Formula  Symmetry  Method  Result
HfIn₃Ir₂Pt₅  P6̄2m, #189  ML-r²SCAN  T_lum (film thickness 10 nm) 21 %
MnAl₂GeS₅  I4₁/a, #88  ML-r²SCAN  elastic tensor component C13 26 GPa